# Surrogate-model predictions for possibly hypothetical materials

Task: estimate the ML-r2SCAN meta-GGA result for Co2Ta2Eu2Na2H15 (space group R3m).
Answer: imaginary dielectric function ε2 (interband only) at 1 eV 6

Task: estimate the ML-r2SCAN meta-GGA result for a neutral vacant Br site in C10H22Br2N4O2 (space group P-1) (bromine chemical potential at its upper limit).
Answer: E_f (unrelaxed) 3.9 eV

Q: What does ML-r2SCAN meta-GGA give for GaBaAsO (space group P63mc)?
A: The maximum harvesting FOM (e31,f)²/(ε_0ε_r) is 1.3 GPa.

Q: What does ML-r2SCAN meta-GGA give for Sn2InSr2 (space group P4/mbm)?
A: The CIE L* is 77.

Q: What does ML-r2SCAN meta-GGA give for Ag12Sr (space group I4/mmm)?
A: The density of states at the Fermi energy is 0.27 per eV per atom.

Task: estimate the ML-r2SCAN meta-GGA result for Ni2NdGe2 (space group I4/mmm).
Answer: total solar absorptance of an opaque surface 45 %

Q: What does ML-r2SCAN with HSE06 band edges give for Mg2Cu/InAs (100) (remark: this method failed a lab check)?
A: The hole Schottky barrier is 0.9 eV.

Q: What does ML-r2SCAN meta-GGA give for Pd15Mo2In2Mg2 (space group Pm-3)?
A: The imaginary dielectric function ε2 (interband only) at 1.5 eV is 46.